Estimated by a model fitted to DFT

orthorhombic Zn₂SnO₄(001) [spinel (100)] on top of rock-salt TbN(100)
functional: ML-r2SCAN+rVV10
work of separation per unit area: 1.8 J m-2

P63/mmc BaNiO3(11-20) on P213 RuSi(100)
functional: ML-r2SCAN+rVV10
work of separation per unit area: 2.2 J m-2

B2 YAg(100) on top of cubic Si(100)
functional: ML-r2SCAN+rVV10
remark: this method failed a lab check: work of separation
work of separation per unit area: 2.7 J m-2

Fm-3m ScAs(100) on P4/nmm ZrSiSe(001)
functional: ML-r2SCAN+rVV10
work of separation per unit area: 0.4 J m-2

Cmc21 WP2(021) on I41/amd LuVO4(110)
functional: ML-r2SCAN+rVV10
remark: this method failed a lab check: work of separation
work of separation per unit area: 0.5 J m-2

tetragonal MoSi₂(001) on top of tetragonal Cu₂CdSiTe₄(001)
functional: ML-r2SCAN+rVV10
remark: this method failed a lab check: work of separation
work of separation per unit area: 1.1 J m-2

P42/mnm TaO2(101) on Pm-3m ScAl3(110)
functional: ML-r2SCAN+rVV10
work of separation per unit area: 1.9 J m-2

Ba(110)–ζ-Fe2N-structured V₂C(111) interface
functional: ML-r2SCAN+rVV10
remark: this method has passed no lab check, and failed one on pairs that react
interface separation energy: 1.8 J m-2

orthorhombic Sb₂S₃(100) on top of cubic CsCl(100)
functional: ML-r2SCAN+rVV10
work of separation per unit area: 0.2 J m-2

orthorhombic FeSe₂(101) on top of rock-salt MgO(100)
functional: ML-r2SCAN+rVV10
work of separation per unit area: 0.4 J m-2

monoclinic TaAs₂(101̄) on top of rhombohedral Ti₅Al₂C₃(0001)
functional: ML-r2SCAN+rVV10
work of separation per unit area: 3.4 J m-2

P63/mmc Ru2B3(10-10) on R-3m HgIn(11-20)
functional: ML-r2SCAN+rVV10
work of separation per unit area: 2 J m-2